Approximate values: calculated results with some random noise added.

Approximate r2SCAN (Ansatz, on a learned potential's structure, mesh ang: 24) puts the segregation energy per defect for a Σ11(113) Ir GB with H inserted interstitially at position 1 at -0.46 eV.
The table lists the approximate r2SCAN (VASP, on a learned potential's structure, coarse mesh) segregation energy per defect for the Rh Σ11(113) GB with P substituted at its most open site as -0.8 eV.
In the case of a Σ27(115) grain boundary in Cu with C in hole 1, in a 2-fold cell, the segregation energy per defect from approximate r2SCAN (Ansatz, relaxing) is -1.00 eV.
The approximate r2SCAN (VASP, on a learned potential's structure, mesh ang: 32) data give the segregation energy per defect for the Σ3(111) grain boundary of molybdenum with solute C in interstice 1 as about -2.2 eV.
The value we adopt for the approximate LDA (VASP, on a learned potential's structure) segregation energy per defect of the Cu Σ5(310) GB with three O interstitials (sites 1, 2 and 3) is about -1.31 eV.
Question: For a Σ5(210) grain boundary in Cu with C in hole 1, what is the segregation energy per defect in approximate r2SCAN (Ansatz, on a learned potential's structure, mesh ang: 32)? Answer: -0.91 eV.
In the case of Rh Σ11(113) GB + P_i (site 1) + H_i (site 2), the segregation energy per defect from approximate r2SCAN (Ansatz, on a learned potential's structure, coarse mesh) is 0.16 eV.
Q: What is the approximate r2SCAN (Ansatz, on a learned potential's structure, grain ang: 15, mesh ang: 48, relaxed ang: 10) segregation energy per defect for a (10-12) GB in Ru with interstitial C at site 3 and S substituting for Ru at the compressed site? A: -0.93 eV.
The segregation energy per defect that approximate r2SCAN (VASP, on a learned potential's structure, cutoff ev: 450, mesh ang: 32) assigns to the S-doped Cu Σ27(115) grain boundary (open substitutional site) is about -0.58 eV.
Within the approximate r2SCAN approximation, the segregation energy per defect for a Σ11(113) grain boundary in Mo with its tight atom taken out takes the value about -3.1 eV.
Q: What is the approximate r2SCAN segregation energy per defect for the Ir Σ11(113) GB with P substituted at its most open site? A: about -1.7 eV.
For a Σ11(113) iridium grain boundary with hydrogen segregated to interstices 1 and 2, the approximate r2SCAN segregation energy per defect is -0.30 eV.
The short answer is that the approximate HSE06 (Ansatz, on a learned potential's structure, mesh ang: 24) segregation energy per defect for a Σ5(210) grain boundary in Cu with C in hole 3, in a 2-fold cell is about -0.8 eV.
Approximate r2SCAN | a (10-12) GB in Ru with C inserted in interstice 2 | segregation energy per defect | -1.14 eV
The approximate r2SCAN (Ansatz, on a learned potential's structure, coarse mesh) prediction for the segregation energy per defect of a Σ3(110) twist grain boundary in Cu with S substituted at the loose site is -0.9 eV.
For a Σ11(113) Rh GB with S inserted interstitially at position 1, approximate LDA (VASP, on a learned potential's structure, mesh ang: 32) gives the segregation energy per defect as -0.66 eV.
Modelling a Σ27(115) grain boundary in Cu with C in hole 1 and S for its roomy atom and its tight atom taken out with approximate r2SCAN (Ansatz, relaxing), one finds that the segregation energy per defect is -0.5 eV.
